Every entry in this file is a machine-learned estimate of what the listed functional would return, not a calculated or measured result. Some random noise has been added.

The predicted pairing energy for neutral pair from neutral constituents (positive = bound) for the Co interstitial complexed with Ge-site Bi (Co_{i}–Bi_{Ge}) in zinc-blende SiGe (modeled as an ordered alloy), using ML-predicted HSE, is 0.1 eV.
For reference, the ML-predicted HSE binding energy (positive if they attract) (between neutral defects) for the complex formed by scandium at a substitutional site and aluminum in an interstitial position (Sc_Si–Al_i) in silicon-I is 2.4 eV.
The ML-predicted HSE binding energy (positive if they attract) (between neutral defects) for Bi_Ge–H_i in zinc blende Si0.5Ge0.5 (F-43m, No. 216, an ordered alloy) is -0.12 eV.
In ML-predicted HSE, the binding energy (positive if they attract) (between neutral defects) associated with a complex of a substitutional gallium impurity at the silicon site and a substitutional iron impurity at the germanium site (Ga_Si–Fe_Ge) in zinc-blende Si0.5Ge0.5 (ordered mixed crystal) is 0.2 eV.
The value we adopt for the ML-predicted HSE total association energy (energy released when the vacancy and all dopants come together, all species neutral) of a vacant site bordered by three Te and one C in substitutional positions in germanium (Ge) is 7.2 eV.
Result for Si on Ge's site next to Te on Ge's site in diamond-cubic Ge (Fd-3m), ML-predicted HSE level, binding energy (positive if they attract) (between neutral defects): about 0.2 eV.
The ML-predicted HSE prediction for the sequential binding energy (energy with which the preformed neutral cluster holds one further neutral interstitial) of the complex formed when an interstitial Hf atom joins a vacant site bordered by two Al in substitutional positions in diamond cubic elemental silicon (Fd-3m) is 2.3 eV.
The short answer is that the ML-predicted HSE binding energy Eb (neutral defects, positive if bound) for a pair made of the Nb interstitial and the Au interstitial in diamond-cubic Ge (No. 227) is 1.12 eV.
In the case of a dopant-vacancy complex of composition Sn4V in diamond-cubic Ge after capturing the Ta_i defect, the capture energy (drop in energy on adding one neutral interstitial to the neutral cluster) from ML-predicted HSE is 2.2 eV.
The value we adopt for the ML-predicted HSE neutral-interstitial binding energy of the Zr interstitial added to a single AsV defect in diamond cubic Si (Fd-3m) is 3.31 eV.
